cubic silver mercury chromium oxide AgHgCr$_4$O$_8$ in F$\bar{4}$3m, #216
functional: ML-r2SCAN
vibrational Helmholtz free energy at 100 K: 65.5 meV/atom

triclinic RhMg$_2$CaSrF$_{11}$ in P$\bar{1}$, #2
functional: ML-r2SCAN+U
vibrational Helmholtz free energy at 100 K: 51.4 meV/atom

hexagonal potassium magnesium antimonide KMg$_4$Sb$_3$ in P6$_3$/m, #176
functional: ML-r2SCAN+rVV10
vibrational Helmholtz free energy at 100 K: 22.1 meV/atom

orthorhombic hafnium vanadium molybdenum carbide Hf$_2$VMo$_3$C$_4$ in Immm, #71
functional: ML-r2SCAN
vibrational Helmholtz free energy at 100 K: 63.7 meV/atom

cubic Y₃TmSe₃S₃ in No. 199
functional: ML-r2SCAN
vibrational Helmholtz free energy at 100 K: 25.5 meV/atom

monoclinic lanthanum scandium bismuth oxide La$_2$ScBiO$_6$ in P2$_1$/c, #14
functional: ML-r2SCAN
vibrational Helmholtz free energy at 100 K: 46.3 meV/atom

triclinic Ag$_2$Ni$_4$GeTeO$_{12}$ in P$\bar{1}$, #2
functional: ML-r2SCAN+U
vibrational Helmholtz free energy at 100 K: 64.9 meV/atom

orthorhombic cesium potassium aluminum hydride Cs$_3$KAl$_4$H$_{16}$ in Pnma, #62
functional: ML-r2SCAN
vibrational Helmholtz free energy at 100 K: 128.1 meV/atom

trigonal Nb$_2$KO$_4$F$_2$ in P3$_2$21, #154
functional: ML-r2SCAN
vibrational Helmholtz free energy at 100 K: 55.6 meV/atom

monoclinic lead molybdenum fluoride PbMo$_2$F$_{12}$ in P2$_1$/c, #14
functional: ML-r2SCAN+rVV10
vibrational Helmholtz free energy at 100 K: 48.6 meV/atom

Ca6Ta3V3N10 in P31m
functional: ML-r2SCAN
vibrational Helmholtz free energy at 100 K: 62.7 meV/atom

orthorhombic MnMgCa$_2$SiS$_6$ in C222$_1$, #20
functional: ML-r2SCAN
vibrational Helmholtz free energy at 100 K: 38.9 meV/atom

tetragonal ordered BeTe$_{0.5}$S$_{0.5}$ in I$\bar{4}$2d, #122
functional: ML-r2SCAN
vibrational Helmholtz free energy at 100 K: 60.5 meV/atom

K2PaF7 in C2/c
functional: ML-r2SCAN
vibrational Helmholtz free energy at 100 K: 38.8 meV/atom

triclinic Cd$_4$PrCaGe$_2$P$_7$ in P1, #1
functional: ML-r2SCAN
vibrational Helmholtz free energy at 100 K: 30.6 meV/atom

KLiNi4O5 in P2
functional: ML-r2SCAN
vibrational Helmholtz free energy at 100 K: 61.0 meV/atom

rhombohedral Li$_6$SeO$_6$ in R$\bar{3}$, #148
functional: ML-r2SCAN
vibrational Helmholtz free energy at 100 K: 79.2 meV/atom

hexagonal MgScCF in P6$_3$mc, #186
functional: ML-r2SCAN
vibrational Helmholtz free energy at 100 K: 61.5 meV/atom

monoclinic magnesium platinum selenide Mg$_5$Pt$_7$Se$_{16}$ in P2$_1$/m, #11
functional: ML-r2SCAN
vibrational Helmholtz free energy at 100 K: 25.9 meV/atom

trigonal scandium zinc indium telluride ScZn$_5$In$_2$Te$_9$ in P321, #150
functional: ML-r2SCAN
vibrational Helmholtz free energy at 100 K: 12.0 meV/atom

orthorhombic tantalum boride TaB$_2$ in Cmcm, #63
functional: ML-r2SCAN
vibrational Helmholtz free energy at 100 K: 85.0 meV/atom

tetragonal CdCr$_7$Ca$_6$K$_3$F$_{38}$ in P$\bar{4}$, #81
functional: ML-r2SCAN+U
vibrational Helmholtz free energy at 100 K: 50.5 meV/atom

orthorhombic molybdenum manganese germanide MoMn$_2$Ge$_6$ in C222, #21
functional: ML-r2SCAN
vibrational Helmholtz free energy at 100 K: 29.5 meV/atom

monoclinic Cu$_2$AsO$_4$Cl in P2$_1$/m, #11
functional: ML-r2SCAN+U
vibrational Helmholtz free energy at 100 K: 60.5 meV/atom

tetragonal intermetallic YbTiAl$_5$ in P4/mmm, #123
functional: ML-r2SCAN
vibrational Helmholtz free energy at 100 K: 39.8 meV/atom

monoclinic rubidium lead cerium selenide Rb$_2$PbCeSe$_4$ in P2/m, #10
functional: ML-r2SCAN+rVV10
vibrational Helmholtz free energy at 100 K: 9.0 meV/atom

monoclinic cesium bismuth bromide Cs$_3$BiBr$_6$ in Cc, #9
functional: ML-r2SCAN+rVV10
vibrational Helmholtz free energy at 100 K: -1.7 meV/atom

rhombohedral In₂NiPO₆ in No. 146
functional: ML-r2SCAN+U
vibrational Helmholtz free energy at 100 K: 71.0 meV/atom

cubic yttrium aluminum bismuth oxide Y$_9$Al$_{10}$Bi$_5$O$_{36}$ in Ia$\bar{3}$d, #230
functional: ML-r2SCAN
vibrational Helmholtz free energy at 100 K: 69.3 meV/atom

hexagonal intermetallic NbCr$_2$ in P6$_3$/mmc, #194
functional: ML-r2SCAN
vibrational Helmholtz free energy at 100 K: 38.1 meV/atom

tetragonal TaOBr$_3$ in P$\bar{4}$2$_1$m, #113
functional: ML-r2SCAN+rVV10
vibrational Helmholtz free energy at 100 K: 28.4 meV/atom

tetragonal ZnBa$_2$Ge$_2$TeS$_6$ in P$\bar{4}$2$_1$m, #113
functional: ML-r2SCAN
vibrational Helmholtz free energy at 100 K: 28.2 meV/atom